Estimates, from a fitted model

# ML-estimated electrical resistivity [μΩ cm]; ML-estimated volume per atom [Å³/atom]; ML-estimated volume modulus [GPa]
Ti0.85V0.15: 72 16.98 110
Fe2HoSi2: 90 15.13 140
Au2Mo3: 29 16.11 220
Mn3Sb2: 536 19.58 43
Eu2Ga3Cu: 90 22.7 50
Fe2Sn2V: 190 16.12 100
B2CoNi2O: 58 8.67 210
PdRhSi: 34 13.72 200
orthorhombic FeMnNb (Ima2, no. 46): 120 13.57 200
LaNi13: 20 12.41 160
GdPd3Sn: 80 18.41 120
Cs24Si136: 110 21.4 77
VC0.696N0.174: 60 9.37 290
CNi3Zn: 67 10.49 180
tetragonal EuOs3Si (P4mm, no. 99): 170 17.03 170
Ce5FePb3: 240 29.5 50
Co2Ge0.8Si0.2: 90 11.53 200
orthorhombic La3Ni (Pnma, no. 62): 230 30.6 32
Ce2SbC: 210 25.5 73
BiPtV: 290 20.3 120
BaNi2Al9: 19 18.22 80
Sc3Sn: 120 23.1 67
ZrAlW: 74 17.81 160
NaOSr3: 53 35.6 21
CeAl1.8Si0.2: 110 22.3 76
YN2 (P6/mmm): 69 12.15 150
PdC12: 30 9.35 140
CGeZr2: 38 16.06 170
NdAl0.85Si1.15: 57 21.2 90
Si4Ta5Zn4: 64 15.01 180
CsRu2As2: 130 23.8 45
GaGe2Y2: 67 21.1 80